Estimates for ideal, clean interfaces

ML-estimated r²SCAN+rVV10 predicts that cubic BaMoO3 (100) with a CsCl-type SmRh (100) overlayer has an ideal work of separation (W_sep) of 3.08 J m⁻².